All results below come from a machine-learned surrogate that estimates what the named method would give; none is a calculation or measurement. Some random noise has been added.

ML-predicted HSE06 puts the pairing energy (isolated neutral defects minus neutral pair, positive if bound) for the nearest-neighbour configuration of substitutional Be on the Si site and the N_i defect in 4H-SiC at 2.0 eV.
Modelling an interface holding an amount of Zr equivalent to 0.94 ML between Al(111) and C49-type HfSi2(111) (remark: not checked against measurements) with ML-predicted r2SCAN, one finds that the relaxed work of adhesion is about 2.9 J/m².
Note on Ti at an interstitial site bound to a vacancy decorated with four Te on adjacent substitutional sites in silicon (remark: all defects neutral): stepwise interstitial binding energy with ML-predicted HSE06 is about 0.14 eV.
Here the separation energy per unit area (after relaxation, impurity kept on the side that minimizes the energy) for In(101) on HfN(001) (rock salt structure) with an amount of Mn equivalent to 0.42 ML trapped beneath the film (remark: this method has passed no lab check, and failed one on pairs that react) is given by ML-predicted r2SCAN+rVV10 as 2.6 J/m2.
Based on ML-predicted HSE06, the neutral complex binding energy for a vacancy on the O sublattice and vanadium at a site normally held by Zr on neighbouring sites in monoclinic ZrO2 is estimated at 0.87 eV.
The ML-predicted r2SCAN result for the solute segregation energy (energy with the dopant at its preferred interface site less that with it in the semiconductor) of interstitial Cr in the interfacial region of Ni3Ge/Ge(110) (remark: an idealized interface) is -2.72 eV.
The ML-predicted HSE06 data give the trapping energy (energy released when the neutral cluster binds one more neutral interstitial) for the Au interstitial held at the dopant-decorated vacancy Zn2V in Si (Fd-3m) as 4.58 eV.
ML-predicted HSE06 puts the pair binding energy (neutral charge states, negative if unbound) for a pair of adjacent defects in MoS2 (P63/mmc) comprising the V_Mo defect and the Au-on-Mo substitution at 0.4 eV.
The ML-predicted r2SCAN functional places the relaxed separation energy per unit area for Pt(111) bonded to B-type pentoxide-type Nb2O5(111) with P at a coverage of 0.87 ML in between (remark: not checked against measurements) at 0.3 J/m².
